# Learned estimates of DFT results

[ML-r2SCAN with HSE06's shift] B0.51La0.26Zr0.23O1.615 glass (remark: a learned potential made the glass; this method failed a lab check): refractive index (633 nm) = 1.873
[ML-r2SCAN] NdGd3Th2S10 (space group P-1) (remark: 4f moments left out): magnetization M = 0.000 μ_B/atom
[ML-r2SCAN] In4Ir7P6 (space group Im-3m), (100) face: average surface stress (fxx + fyy)/2 (positive in tension) = 1.44 N/m
[ML-r2SCAN with HSE06 band edges] BaIn2O4 (space group P2_1/c), chlorine at the oxygen position (remark: further charges may be stable): (+1/0) charge transition level below the CBM = 0.00 eV